tetragonal LaBi₂Al₅S₁₂ (I4₁/acd) by ML-r2SCAN => hole mass 3.21 m_e
Tl3SnV2F9 (P-3m1) by ML-r²SCAN+U => hole mass 28.3 m_e
monoclinic Al₇GaNi₂₀S₄O₂₈ (Cm) by ML-r²SCAN+U => hole mass 2.97 m_e
monoclinic K₂BaThS₄ (P2/m) by ML-r²SCAN+rVV10 => hole mass 1.57 m_e
rhombohedral Au₂CoAlO₆ (R-3) by ML-r²SCAN+U => hole mass 2.69 m_e
monoclinic K₅SbO₅ (C2) by ML-r2SCAN => hole mass 13.9 m_e
Mg3Al2Zn3As6 (Cm) by ML-r²SCAN+rVV10 => hole mass 0.45 m_e
monoclinic CsZnSbO₄ (P2₁) by ML-r2SCAN => hole mass 6.7 m_e